Surrogate-model predictions for real and hypothetical materials (not calculations)

Co(10-10)/ML PdSe2 contact by ML-r2SCAN+rVV10 -> unrelaxed interfacial cleavage energy 3.57 J m-2
NiSi2(111)/ML ZrS3 contact by ML-r2SCAN+rVV10 -> unrelaxed interfacial cleavage energy 0.37 J m-2
monolayer PdS2 on PtTe by ML-r2SCAN+rVV10 -> unrelaxed interfacial cleavage energy 0.32 J m-2
Ag(111)/ML WS2 contact by ML-r2SCAN+rVV10 -> unrelaxed interfacial cleavage energy 0.63 J m-2
TiC(100)/ML SnO contact by ML-r2SCAN+rVV10 -> unrelaxed interfacial cleavage energy 0.77 J m-2
monolayer MoTe2 on Bi(0001) by ML-r2SCAN+rVV10 -> unrelaxed interfacial cleavage energy 0.30 J m-2
IrTe2/ML WS2 contact by ML-r2SCAN+rVV10 -> unrelaxed interfacial cleavage energy 0.30 J m-2
Ag(111)/ML α-In2Se3 (octahedral In down) contact by ML-r2SCAN+rVV10 -> unrelaxed interfacial cleavage energy 0.87 J m-2